Surrogate-model predictions

Compound	Method	Remark	Work of separation W_sep [J/m2]
VNi3(001)/Yb3Si5(10-11) interface	ML-estimated r2SCAN+rVV10	-	3.3
Ba(110) on YF3(001) (β-YF3 structure)	ML-estimated r2SCAN+rVV10	this method failed a lab check: a work of adhesion's change between two substrates	0.8
LaBi(100)/BaNiO3(11-20) interface	ML-estimated r2SCAN+rVV10	this method failed a lab check: work of separation	1.6
HfB2(0001)/LaTe(100) interface	ML-estimated r2SCAN+rVV10	-	2.4
Fm-3m ZrO2(110) on C2/c BiO2(100)	ML-estimated r2SCAN+rVV10	-	1.3
Fm-3m CeO2(111) on P-421m BaS3(101)	ML-estimated r2SCAN+rVV10	-	0.6
ScSe(100)/Pt2Si3(10-10) interface	ML-estimated r2SCAN+rVV10	-	1.7
Li(111)/SnNb2O6(001) interface	ML-estimated r2SCAN+rVV10	this method failed a lab check: work of separation	1.8